Surrogate-model predictions

P-4m2 HgCdTe2(100) [zincblende (110)] on P-3m1 Er2O2Se(01-11) by estimated r2SCAN+rVV10 -> W_sep 0.34 J/m2